Approximate values from a learned model for known or invented materials (not first-principles results).

Formula & Space group & Method & Electron effective mass m$_e$* along the c direction [m₀] \\
\hline
EuB5O7Cl3 & Cmc21 & ML-r²SCAN & 0.7 \\